Compound	Symmetry	System	Functional	Heat of solution with respect to the pure elemental solute [eV]
Ga	P63/mmc	Zr at infinite dilution	ML-r2SCAN	-1.13
W	Im-3m	dilute Ga solute	ML-r2SCAN	0.75
bcc Co	-	Ti at infinite dilution	ML-r2SCAN	-0.91
Cu	Fm-3m	Ru at infinite dilution	ML-r2SCAN	1.06
face-centered cubic Pt	-	Sn at infinite dilution	ML-r2SCAN	-1.45
Bi	R-3m	Si at infinite dilution	ML-r²SCAN+rVV10	1.23
Rh	P63/mmc	Ca at infinite dilution	ML-r2SCAN	0.39
α-Cr	-	As at infinite dilution	ML-r2SCAN	0.46
In	I4/mmm	dilute Sn solute	ML-r2SCAN	0.41
fcc Ag	-	Ca at infinite dilution	ML-r2SCAN	-0.38
Ir	Fm-3m	Ti at infinite dilution	ML-r2SCAN	-2.86
Sb	R-3m	Pt at infinite dilution	ML-r²SCAN+rVV10	0.11
Mo	Im-3m	dilute Ge solute	ML-r2SCAN	-0.04
C	P63/mmc	In at infinite dilution	ML-r²SCAN+rVV10	7.61
Au	I41/amd	dilute P solute	ML-r2SCAN	1.35